Surrogate-model predictions

Task: estimate the surrogate r2SCAN+rVV10 result for the fcc Cu(110)/cubic Ir(111) interface.
Answer: ideal work of separation (W_sep) 3.9 J/m^2

Q: What does surrogate r2SCAN+rVV10 give for Pm-3m Ni3Si(111) on P63/mcm Zr5Al3C(0001)?
A: The ideal work of separation (W_sep) is 3.89 J/m^2.

Q: What does surrogate r2SCAN+rVV10 give for P-3m1 Nd2O3(0001) on R-3 ScCl3(0001)?
A: The ideal work of separation (W_sep) is 0.28 J/m^2.

Q: What does surrogate r2SCAN+rVV10 give for the L12 ThRh3(100)/rhombohedral Sr2NI(0001) interface (remark: this method failed a lab check: work of separation)?
A: The ideal work of separation (W_sep) is 1.17 J/m^2.

Task: estimate the surrogate r2SCAN+rVV10 result for the tetragonal HfH2(101)/fcc Al(111) interface.
Answer: ideal work of separation (W_sep) 2.03 J/m^2

Q: What does surrogate r2SCAN+rVV10 give for the cubic ZrRu(110)/hexagonal PrBr3(10-10) interface (remark: this method failed a lab check: work of separation)?
A: The ideal work of separation (W_sep) is 0.76 J/m^2.

Q: What does surrogate r2SCAN+rVV10 give for the cubic ZrN(100)/hexagonal Zr(10-11) interface?
A: The ideal work of separation (W_sep) is 3.11 J/m^2.

Task: estimate the surrogate r2SCAN+rVV10 result for the cubic TaIr3(110)/cubic LaPt2(110) interface.
Answer: ideal work of separation (W_sep) 4.63 J/m^2

Task: estimate the surrogate r2SCAN+rVV10 result for Im-3m Na(100) on C2/m Ni3Sn4(100).
Answer: ideal work of separation (W_sep) 1.42 J/m^2

Task: estimate the surrogate r2SCAN+rVV10 result for the hexagonal NiAs(10-10)/cubic CdS(100) interface (remark: this method failed a lab check: work of separation).
Answer: ideal work of separation (W_sep) 0.87 J/m^2

Task: estimate the surrogate r2SCAN+rVV10 result for Fm-3m HoN(100) on P2/c ZnWO4(111).
Answer: ideal work of separation (W_sep) 1.14 J/m^2

Q: What does surrogate r2SCAN+rVV10 give for the trigonal Ag2F(10-10)/cubic InP(110) interface (remark: this method failed a lab check: work of separation)?
A: The ideal work of separation (W_sep) is 1.17 J/m^2.

Task: estimate the surrogate r2SCAN+rVV10 result for the ε-Cu15Si4(110)/rhombohedral LiPb(01-12) interface.
Answer: ideal work of separation (W_sep) 1.84 J/m^2

Task: estimate the surrogate r2SCAN+rVV10 result for the rutile RuO2(100)/zinc-blende BeTe(110) interface (remark: this method failed a lab check: work of separation).
Answer: ideal work of separation (W_sep) 1.63 J/m^2

Q: What does surrogate r2SCAN+rVV10 give for the orthorhombic Y4C5(100)/cubic ZrO2(111) interface (remark: this method failed a lab check: work of separation)?
A: The ideal work of separation (W_sep) is 1.52 J/m^2.

Q: What does surrogate r2SCAN+rVV10 give for the Li(110)/corundum-type Ga2O3(11−20) interface (remark: this method failed a lab check: a work of adhesion's change between two substrates)?
A: The separation work is 2.48 J/m^2.